Surrogate-model predictions

At the surrogate hybrid DFT (HSE06) level, substitutional Be on the Hf site next to substitutional Si on the Hf site in ZrHfO4 in Pc, monoclinic (compositionally ordered alloy) shows a binding energy (positive if they attract) (between neutral defects) of 1.3 eV.
At the ML-estimated hybrid DFT (HSE06) level, As on a lattice site next to B on a lattice site in Si shows a binding energy (positive if they attract) (As_Si(+1) + B_Si(-1) → As_Si–B_Si(0)) of 0.37 eV.
At the ML-predicted hybrid DFT (HSE06) level, interstitial Cl next to interstitial Ni in zinc-blende ZnS in F-43m, cubic shows a binding energy (positive if they attract) (Cl_i(+1) + Ni_i(+1) → Cl_i–Ni_i(+2)) of 0.13 eV.
According to ML-predicted hybrid DFT (HSE06), Mg on Ga's site next to interstitial Ga in beta-Ga2O3 in C2/m has a binding energy (positive if they attract) (between neutral defects) of 4.17 eV.